Estimates, from a fitted model

Columns: ML-estimated energy gap [eV]; ML-estimated melting point [K]; ML-estimated bulk modulus [GPa]; ML-estimated total thermal conductivity [W m⁻¹ K⁻¹]; ML-estimated highest zone-centre phonon frequency [cm⁻¹]
RbP0.99As0.01Se6 (Pca21, No. 29) is 2.2, 653, 13.6, 0.59, 462
Lu2CdS3.68Se0.32 is 2.5, 1794, 75, 2.7, 326
CsErCdSe3 is 2.5, 1426, 25.4, 0.8, 212
Cd6PClO5 (F-43m, No. 216) is 2.1, 1432, 90, 2.2, 655
Y3W(IO2)3 (P63/m) is 2.5, 1703, 58, 1.6, 852
Y0.39Bi1.61S3 is 0.9, 1200, 46.3, 0.70, 295
Zr2CuP2W3O19 is 2.8, 1641, 97, 2.8, 1223
RbNb0.3V0.7Cu2S4 is 1.5, 1135, 30.4, 1.1, 483
Li2Si0.5Ru1.5O5 (Ccc2, No. 37) is 0.9, 1317, 118, 3.4, 892
TlZn0.3In0.7Se2 is 1.6, 948, 26.0, 0.44, 237
AgSbP2Se6 is 1.7, 775, 28.9, 1.2, 452
Sn2BiS1.5Se0.5O3 is 1.9, 1243, 68, 1.3, 574
Rb0.95K0.05InH4 is 4.8, 447, 9.7, 1.6, 1730
MgTi2(VO5)2 is 2.6, 1552, 108, 2.9, 952
P2Pd3O8 is 2.4, 1116, 41.8, 6.8, 1118
BaBi2Se4 (Pnma, No. 62) is 0.68, 1176, 35.8, 0.52, 173
CaYSi4N7 is 4.8, 2214, 185, 5.6, 1041
CdO0.6S0.4 is 1.8, 1566, 84, 6.6, 453
CsIn0.92Tl0.08Cl4 (P21/c) is 4.3, 666, 10.9, 0.58, 339
Sr2NdGaS5 is 3.0, 1557, 55, 1.1, 392
BaCd3O4 is 2.4, 1671, 110, 2.6, 455
RbCl0.8Br0.2 (Fm-3m, No. 225) is 7.7, 965, 16.1, 2.0, 132
Dy9Sb4.8P0.2O5 (P4/n, No. 85) is 0.70, 2133, 83, 1.7, 409
Y0.8Yb0.2MnO3 is 1.4, 2051, 172, 2.9, 682
Mn0.97Cu0.0594Fe1.9206O4 is 1.6, 1740, 158, 7.2, 630
Ba6Sb6S17 is 2.1, 1097, 27.8, 0.78, 357
TiCuH2O4 is 2.8, 1147, 81, 2.9, 2440
Ba3N2 (R-3c, No. 167) is 0.8, 1210, 37.8, 1.1, 422
Ge0.7Cd0.3 is 0.52, 627, 58, 11, 234
GeS1.91Se0.09 is 3.2, 1016, 19.9, 3.1, 445
Y3Si2BrO8 is 6.2, 2012, 130, 2.9, 1021
KLi2InGeS5 is 3.2, 1077, 32.1, 1.5, 457